Estimated by a model fitted to DFT

Task: estimate the ML-HSE result for a C–C defect pair (C<sub>Al</sub>–C<sub>Al</sub>) in θ-Al<sub>2</sub>O<sub>3</sub>.
Answer: binding energy E<sub>b</sub> (C<sub>Al</sub><sup>-2</sup> + C<sub>Al</sub><sup>-1</sup> ⇌ (C<sub>Al</sub>–C<sub>Al</sub>)<sup>-3</sup>, energy released on pairing) 2.3 eV

Task: estimate the estimated HSE result for a P–Zr defect pair (P<sub>Hf</sub>–Zr<sub>Hf</sub>) in monoclinic HfO<sub>2</sub> (space group P2<sub>1</sub>/c, monoclinic).
Answer: binding energy E<sub>b</sub> (Fermi level in the middle of the gap, energy released on pairing) 0.07 eV

Q: What does estimated HSE give for a Zn-on-Ga substitution next to interstitial vanadium in wurtzite GaN?
A: The binding energy E<sub>b</sub> (Zn<sub>Ga</sub><sup>-1</sup> + vanadium<sub>i</sub><sup>+2</sup> ⇌ (Zn<sub>Ga</sub>–vanadium<sub>i</sub>)<sup>+1</sup>, energy released on pairing) is 1.47 eV.

Q: What does ML-HSE give for a Sn–vacancy defect pair (Sn<sub>Si</sub>–V<sub>C</sub>) in 4H-SiC (space group P6<sub>3</sub>mc, hexagonal)?
A: The binding energy E<sub>b</sub> (Sn<sub>Si</sub><sup>0</sup> + V<sub>C</sub><sup>+1</sup> ⇌ (Sn<sub>Si</sub>–V<sub>C</sub>)<sup>+1</sup>, energy released on pairing) is 1.52 eV.

Q: What does ML-predicted HSE give for a B–P defect pair (B<sub>Al</sub>–P<sub>Al</sub>) in wurtzite AlN (space group P6<sub>3</sub>mc, hexagonal)?
A: The binding energy E<sub>b</sub> (Fermi level at the valence band maximum, energy released on pairing) is -0.23 eV.